Machine-learning estimates, not calculations

| Compound | Theory | Remark | Work of separation [J/m2] |
|---|---|---|---|
| Fm-3m SrS(100) on R-3m NaLuS2(10-14) | ML-estimated r²SCAN+rVV10 | - | 0.4 |
| hexagonal Zr(0001)/cubic LaPb₃(100) | ML-estimated r²SCAN+rVV10 | - | 2.3 |
| hexagonal Tm(0001)/trigonal La₂O₃(0001) | ML-estimated r²SCAN+rVV10 | this method failed a lab check: work of separation | 1.8 |
| orthorhombic Bi₂GeO₅(100)/orthorhombic MgGeN₂(010) | ML-estimated r²SCAN+rVV10 | - | 2.6 |